Estimates from a network trained on simulations for materials that may not exist

ML-r2SCAN+rVV10 run on C8H16N2O3 in P4/mbm, (311) surface finished: ionization energy = 5.4 eV
ML-r2SCAN with HSE06 band edges run on ErPt2 on a 6H-SiC(0001) substrate (remark: this method failed a lab check; 4f levels left out) finished: electron barrier = 1.4 eV
ML-r2SCAN+D4 run on ordered Ge0.5Si0.5Te2(100) slab in P2_1, No. 4 finished: ionization energy = 5.1 eV
ML-r2SCAN+rVV10 run on ML SnSe on a Fe(110) electrode finished: unrelaxed work of separation = 3.1 J/m²
ML-DFT (r2SCAN) run on Ba3Ag2In3 in Cmcm finished: plasma frequency = 2.4 eV
ML-r2SCAN+rVV10 with HSE06 band edges run on P63/mmc CaIn2P2(0001) on F-43m ZnS(110) finished: valence offset (film less substrate) = 1.9 eV
ML-hybrid DFT (HSE06) run on Nb14Tl2Pd3S18 in P3m1 finished: estimated band gap = 0.0 eV
ML-DFT (r2SCAN) run on Al3Ga4ZnLa2 in P-4m2, No. 115 finished: formation energy = -0.5 eV per atom
ML-DFT (r2SCAN) run on largely disordered Ca3Ni on amorphous Al2O3 (remark: a learned potential made the glass; this method failed a lab check) finished: effective work function = 3.1 eV
ML-DFT (r2SCAN) run on a-Zn-Sn-Ga-In-O (cation ratio Zn:Sn:Ga:In = 47:26:19:8) (remark: a learned potential made the glass) finished: static dielectric constant = 14
an ML model of a learned potential run on amorphous Sb29Si16Ge12Se43 finished: density = 4.4 g/cm³
ML-DFT-PBEsol run on Al2NiIn in Cmcm, No. 63 finished: bulk modulus = 99 GPa